Q: What does ML-r2SCAN+U give for rhombohedral SrCrHf(NS$_{4}$)$_{3}$ (space group R3c, no. 161)?
A: The linear pressure coefficient of E$_{g}$ is -43 meV/GPa.

Task: estimate the ML-r2SCAN result for monoclinic ScAl$_{3}$Si$_{4}$H$_{12}$S$_{5}$O$_{15}$ (space group P2$_{1}$/c, no. 14).
Answer: linear pressure coefficient of E$_{g}$ 18 meV/GPa

Q: What does ML-r2SCAN+U give for FeVSeO6 (space group C2/c)?
A: The linear pressure coefficient of E$_{g}$ is 2 meV/GPa.

Q: What does ML-r2SCAN+rVV10 give for monoclinic Li$_{2}$Ca$_{2}$CN$_{3}$Cl (space group C2, no. 5)?
A: The linear pressure coefficient of E$_{g}$ is 44 meV/GPa.